# A fitted model's guesses for real and hypothetical materials

Calculations on HfSe2 monolayer contacted by Ta2Se with ML-r2SCAN+rVV10 with HSE06 band edges (remark: this method failed a lab check) yield an electron barrier of 0.18 eV. Calculations on monolayer GeSe on HfTe2 with ML-r2SCAN+rVV10 with HSE06 band edges (remark: this method failed a lab check) yield an electron barrier of 1.58 eV. With ML-r2SCAN+rVV10 with HSE06 band edges, we obtain for Bi2Se3 monolayer contacted by PdBi2 (remark: this method failed a lab check) an electron barrier of -0.83 eV. With ML-r2SCAN+rVV10 with HSE06 band edges, we obtain for ZrSe2 monolayer contacted by Td-WTe2 (remark: this method failed a lab check) an electron barrier of 0.22 eV. Calculations on HfS2 monolayer contacted by HfN(100) with ML-r2SCAN+rVV10 with HSE06 band edges (remark: this method failed a lab check) yield an electron barrier of 0.22 eV. Calculations on PtS2 monolayer contacted by VSe2 with ML-r2SCAN+rVV10 with HSE06 band edges (remark: this method failed a lab check) yield an electron barrier of 0.94 eV. With ML-r2SCAN+rVV10 with HSE06 band edges, we obtain for α-In2Se3 monolayer (octahedral In down) contacted by VS2 (remark: this method failed a lab check) an electron barrier of 0.24 eV. Calculations on BiOBr monolayer contacted by TiC(100) with ML-r2SCAN+rVV10 with HSE06 band edges (remark: this method failed a lab check) yield an electron barrier of -0.20 eV. Calculations on WSSe monolayer (S side down) contacted by Os(0001) with ML-r2SCAN+rVV10 with HSE06 band edges (remark: this method failed a lab check) yield an electron barrier of 0.65 eV. Calculations on PdSe2 monolayer contacted by Ca2N with ML-r2SCAN+rVV10 with HSE06 band edges (remark: this method failed a lab check) yield an electron barrier of 0.94 eV. With ML-r2SCAN+rVV10 with HSE06 band edges, we obtain for SnO monolayer contacted by Cu(110) (remark: this method failed a lab check) an electron barrier of 1.64 eV. With ML-r2SCAN+rVV10 with HSE06 band edges, we obtain for ZrSe3 monolayer contacted by W(100) (remark: this method failed a lab check) an electron barrier of 0.12 eV. Calculations on PdS2 monolayer contacted by TaN(100) with ML-r2SCAN+rVV10 with HSE06 band edges (remark: this method failed a lab check) yield an electron barrier of 0.97 eV. Calculations on α-In2Se3 monolayer (tetrahedral In down) contacted by TiTe2 with ML-r2SCAN+rVV10 with HSE06 band edges (remark: this method failed a lab check) yield an electron barrier of 1.00 eV. Calculations on phosphorene monolayer contacted by graphite with ML-r2SCAN+rVV10 with HSE06 band edges (remark: this method failed a lab check) yield an electron barrier of 0.74 eV. Calculations on monolayer α-In2Se3 (octahedral In down) on MoSi2(110) with ML-r2SCAN+rVV10 with HSE06 band edges (remark: this method failed a lab check) yield an electron barrier of -0.52 eV.